ML-DFT (r2SCAN) gives tetragonal SrMnAlAs2 in I-4m2 a ħω_p of 1.72 eV. ML-DFT (r2SCAN) gives orthorhombic Ti3CoB7 in Cmcm a ħω_p of 2.87 eV. ML-r2SCAN+rVV10 gives trigonal Bi3TeSe6 in P-3m1 a ħω_p of 1.60 eV. ML-DFT (r2SCAN) predicts that orthorhombic HfPdMoGe in Ama2 has a ħω_p of 2.56 eV. ML-DFT (r2SCAN) predicts that monoclinic VWNiFe in P2/m has a ħω_p of 4.15 eV. ML-r2SCAN+rVV10 gives monoclinic Ta2NbS6 in C2/m a ħω_p of 2.91 eV. ML-DFT (r2SCAN) predicts that Ba2Ag4SiGe3 in P-4m2 has a ħω_p of 4.37 eV. ML-DFT (r2SCAN) gives tetragonal MgHf2Ru2 in P4/mbm a ħω_p of 3.50 eV. ML-DFT (r2SCAN) predicts that tetragonal Sr2Sc2Ge2O in I4/mmm has a ħω_p of 0.95 eV. ML-DFT (r2SCAN) predicts that monoclinic Ta5Nb5W2 in C2/m has a ħω_p of 5.96 eV. ML-r2SCAN, from the Fermi surface gives Co4AlB4 in Fm-3m a mean plasma frequency of 2.72 eV. ML-DFT (r2SCAN) predicts that tetragonal Hf2SAs3 in P-4m2 has a ħω_p of 4.96 eV.